Surrogate-model predictions

{"formula": "CuAu-I ordered As₂GaIn", "sg": "P4̄m2, #115", "case": "C–P complex (C_{In}–P_{In}), an ordered alloy", "xc": "surrogate DFT-HSE06", "association energy ((C_{In}-P_{In}) (q = +1) formed from C_{In} (q = +1) + P_{In} (q = 0), positive = bound) [eV]": 0.58}
{"formula": "tetragonal SrTiO3", "sg": "I4/mcm", "case": "Ge on Sr's site next to interstitial N", "xc": "ML-predicted DFT-HSE06", "association energy (neutral defects, positive = bound) [eV]": 0.9}
{"formula": "hexagonal La₂O₃", "case": "F–Na complex (F_{O}–Naᵢ)", "xc": "estimated DFT-HSE06", "association energy (neutral defects, positive = bound) [eV]": 0.53}
{"formula": "beta-CSi", "case": "defect pair of a P-for-Si substitution and a vanadium-for-Si substitution", "xc": "ML-estimated DFT-HSE06", "association energy (Fermi energy at mid-gap, positive = bound) [eV]": 0.09}
{"formula": "diamond cubic Si", "sg": "Fd3̄m, #227", "case": "Te–Cu complex (Te_{Si}–Cuᵢ)", "xc": "ML-estimated DFT-HSE06", "association energy (Fermi energy at the valence band edge, positive = bound) [eV]": -0.7}
{"formula": "monoclinic ZrO2", "sg": "P21/c", "case": "Sr on Zr's site next to interstitial Be", "xc": "ML-predicted DFT-HSE06", "association energy (Fermi level at the host's own trapped hole's level, positive = bound) [eV]": -0.01}
{"formula": "diamond-cubic Ge", "sg": "Fd-3m", "case": "As on Ge's site next to O on Ge's site", "xc": "surrogate DFT-HSE06", "association energy ((As_{Ge}-O_{Ge}) (q = +1) formed from As_{Ge} (q = +1) + O_{Ge} (q = 0), positive = bound) [eV]": 1.05}
{"formula": "BN", "sg": "F4̄3m, #216", "case": "Si–Co complex (Si_{B}–Coᵢ)", "xc": "estimated DFT-HSE06", "association energy (neutral defects, positive = bound) [eV]": 2.41}
{"formula": "wurtzite GaN", "sg": "P6₃mc, #186", "case": "Co–O complex (Coᵢ–Oᵢ)", "xc": "ML-DFT-HSE06", "association energy (neutral defects, positive = bound) [eV]": 1.89}
{"formula": "cubic In₂O₃", "case": "Al–Ca complex (Al_{In}–Ca_{In})", "xc": "estimated DFT-HSE06", "association energy ((Al_{In}-Ca_{In}) (q = 0) formed from Al_{In} (q = 0) + Ca_{In} (q = 0), positive = bound) [eV]": 0.44}
{"formula": "alpha-Al₂O₃", "sg": "R3̄c, #167", "case": "Cu–Mn complex (Cuᵢ–Mnᵢ)", "xc": "estimated DFT-HSE06", "association energy ((Cuᵢ-Mnᵢ) (q = -1) formed from Cuᵢ (q = -1) + Mnᵢ (q = 0), positive = bound) [eV]": 1.24}
{"formula": "MgO", "sg": "Fm-3m", "case": "N on O's site next to interstitial Cr", "xc": "ML-estimated DFT-HSE06", "association energy ((N_{O}-Crᵢ) (q = +3) formed from N_{O} (q = 0) + Crᵢ (q = +3), positive = bound) [eV]": 0.84}
{"formula": "InGaZnO4", "sg": "P2/m", "case": "Be on Ga's site next to Sc on Zn's site, an ordered alloy", "xc": "ML-predicted DFT-HSE06", "association energy ((Be_{Ga}-Sc_{Zn}) (q = 0) formed from Be_{Ga} (q = -1) + Sc_{Zn} (q = +1), positive = bound) [eV]": 0.5}
{"formula": "zircon-type HfO₄Si", "case": "F–Sr complex (F_{O}–Sr_{Si})", "xc": "estimated DFT-HSE06", "association energy (Fermi energy at the conduction band edge, positive = bound) [eV]": 0.15}
{"formula": "2H-Se₂W", "case": "Na–vacancy complex (Na_{W}–v_{W})", "xc": "ML-DFT-HSE06", "association energy ((Na_{W}-v_{W}) (q = +1) formed from Na_{W} (q = +1) + v_{W} (q = 0), positive = bound) [eV]": 2.57}
{"formula": "O₄SiZr", "sg": "I4₁/amd, #141", "case": "vacancy–Ni complex (v_{Zr}–Niᵢ)", "xc": "ML-predicted DFT-HSE06", "association energy (neutral defects, positive = bound) [eV]": 7.39}